{"formula": "SrSc₂SiO₆", "sg": "C2", "xc": "ML-r2SCAN", "shear modulus of elasticity [GPa]": 57}
{"formula": "amorphous As43Sb25Se32", "xc": "ML-HSE06", "remark": "a learned potential made the glass", "predicted band gap excluding tail states [eV]": 1.6}
{"formula": "non-crystalline aluminum silicon yttrium oxide (Si/(Al+Si+Y) = 0.44, Y/(Al+Si+Y) = 0.08)", "xc": "ML-r2SCAN", "remark": "a learned potential made the glass", "formation energy per atom (ΔEf) [eV/atom]": -3.1}
{"formula": "intermetallic Ti₂Zn", "sg": "I4/mcm", "xc": "ML-r2SCAN", "remark": "without LO-TO splitting", "maximum zone-center phonon frequency (no LO-TO splitting) [cm-1]": 284}
{"formula": "CuTiP₂O₇", "sg": "P2₁", "xc": "ML-HSE06", "high-frequency dielectric constant": 3.0}
{"formula": "Ba₆Na₃Ce₂Al₃Se₂₀", "sg": "P1̄", "xc": "ML-HSE06 with spin-orbit coupling", "predicted electronic band gap [eV]": 1.6}
{"formula": "amorphous Sb81W19 oxide", "xc": "ML-r²SCAN+rVV10", "remark": "a learned potential made the glass", "E [GPa]": 66}
{"formula": "P4/mmm MnPt(001) on Fm-3m MgSe(100)", "xc": "ML-r²SCAN+rVV10", "remark": "this method failed a lab check", "work of interfacial separation [J/m^2]": 1.3}
{"formula": "thorium zinc arsenide (ThZn₃As₂)", "sg": "C2/m", "case": "(101) surface", "xc": "ML-r2SCAN", "work function Φ [eV]": 3.9}
{"formula": "amorphous Lu0.7Sn0.3O1.65 on InGaAs2", "xc": "ML-r²SCAN with hybrid band edges", "remark": "a learned potential made the glass; this method failed a lab check", "conduction band offset (Lu₀.₇Sn₀.₃O₁.₆₅ minus InGaAs₂) [eV]": 1.5}
{"formula": "KBePO4", "sg": "Pna21", "case": "N on O's site", "xc": "ML-r²SCAN with HSE06 band edges", "remark": "further charges may be stable", "transition level ε(1+/0) measured from the VBM [eV]": 1.1}
{"formula": "Hf in Ni at 750 K", "xc": "ML-r2SCAN", "free energy of solute segregation to grain boundaries [eV]": -0.9}
{"formula": "non-crystalline As-Se-Te (28 at.% Se and 24 at.% Te, balance As)", "xc": "ML-r2SCAN", "remark": "a learned potential made the glass", "static relative permittivity εr": 16}
{"formula": "amorphous Al70Hf30 oxide", "xc": "ML-r²SCAN+rVV10", "remark": "a learned potential made the glass", "E [GPa]": 157}
{"formula": "ordered In₀.₂₅Ga₀.₇₅N", "sg": "P4̄3m", "xc": "ML-r2SCAN", "effective hole mass [m0]": 1.1}
{"formula": "barium hafnium oxide (BaHf₃O)", "sg": "Cmcm", "xc": "ML-r2SCAN", "shear modulus of elasticity [GPa]": 34}
{"formula": "film of enargite-type Cu₃PSe₄(010) on hexagonal MoSe₂(0001)", "xc": "ML-r²SCAN+rVV10 with HSE06 band edges", "valence band offset Ev(Cu₃PSe₄) − Ev(MoSe₂) [eV]": 0.0}
{"formula": "calcium magnesium antimonide (CaMgSb₂)", "sg": "Pnma", "xc": "ML-r²SCAN+rVV10", "formation energy from the elements [eV/atom]": -0.8}
{"formula": "titanium gold boride (Ti₄Au₃B₂)", "sg": "P4/mmm", "case": "Au_Ti + Ti_Au antisite pair, charge: 0", "xc": "ML-r2SCAN", "energy cost of swapping two nearby atoms [eV]": 2.0}
{"formula": "Li₂Ca₃Si₃O₁₀", "sg": "C2/c", "xc": "ML-HSE06", "high-frequency dielectric constant": 2.7}
{"formula": "amorphous Nd0.8B0.2O1.5 on 4H-SiC", "xc": "ML-r²SCAN with hybrid band edges", "remark": "a learned potential made the glass; this method failed a lab check; 4f levels left out", "conduction band offset (Nd₀.₈B₀.₂O₁.₅ minus 4H-SiC) [eV]": 0.3}
{"formula": "RbSbTe₂", "sg": "R3̄m", "xc": "ML-r²SCAN+rVV10", "K0 [GPa]": 31}
{"formula": "lanthanum oxyselenide (La₂O₂Se)", "sg": "P3̄m1", "case": "Zr dopant on a La site (Zr_La)", "xc": "ML-r²SCAN with HSE06 band edges", "remark": "further charges may be stable", "transition level ε(1+/0) measured from the VBM [eV]": 2.9}
{"formula": "titanium manganese silicide (TiMnSi₂)", "sg": "Pbam", "case": "neutral vacant Ti site (Va_Ti), Ti-rich conditions", "xc": "ML-r2SCAN", "E_f [eV]": 3.3}
{"formula": "non-crystalline boron silicon aluminum oxide (Si/(B+Si+Al) = 0.29, Al/(B+Si+Al) = 0.27)", "xc": "ML-r2SCAN", "remark": "a learned potential made the glass", "static relative permittivity εr": 4.4}
{"formula": "Pm-3m SrTiO3(100) on R-3m Ca2PI(0001)", "xc": "ML-r²SCAN+rVV10 with HSE06 band edges", "valence band offset Ev(SrTiO₃) − Ev(Ca₂PI) [eV]": -0.7}
{"formula": "monolayer InSe on HfN(100)", "xc": "ML-r²SCAN+rVV10 with HSE06 band edges", "remark": "this method failed a lab check", "Ec − EF at the interface [eV]": 0.4}
{"formula": "molybdenum mononitride (MoN)", "sg": "P6₃/mmc", "case": "N vacancy migration, path: the easiest", "xc": "ML-r²SCAN on a learned potential's paths", "migration energy barrier [eV]": 2.1}
{"formula": "a-Fe-Co-B (31 at.% Co and 24 at.% B, balance Fe)", "xc": "ML-r2SCAN", "remark": "a learned potential made the glass", "volumetric mass density [g/cm^3]": 7.7}
{"formula": "rubidium zirconium bromide (Rb₂ZrBr₆)", "sg": "Fm3̄m", "xc": "ML-r²SCAN+rVV10", "remark": "without LO-TO splitting", "maximum zone-center phonon frequency (no LO-TO splitting) [cm-1]": 235}
{"formula": "amorphous Sb13La23Ni20Te44", "xc": "ML-r²SCAN+rVV10", "remark": "a learned potential made the glass", "formation energy per atom (E_form) [eV/atom]": -0.7}
{"formula": "YScO₃/K₀.₅Ag₀.₅SbO₃ heterostructure, coherently strained to (001)-oriented K₀.₅Ag₀.₅SbO₃", "xc": "an ML model of a dielectric-dependent hybrid + spin-orbit coupling", "remark": "this method failed a lab check", "conduction band offset Ec(K₀.₅Ag₀.₅SbO₃) − Ec(YScO₃) [eV]": -4.0}